Estimates for ideal, clean interfaces

At the estimated r2SCAN+rVV10 level, P63mc ZnS(0001)A [4H polytype] on Pnma GeSe(100) shows a work of separation W_sep of 0.27 J/m^2.